| crystal | space group | functional | permittivity at 633 nm (ε1) |
|---|---|---|---|
| AuCaSrY2 | P4/mmm | ML-r2SCAN | -5.7 |
| GaPtPd2 | P4/mmm | ML-r2SCAN | 0.0 |
| La3Ru3Ga | Cmcm | ML-r2SCAN | 0.8 |
| Cr3Zn2Mg3Pu | P6/mmm | ML-r2SCAN | -3.6 |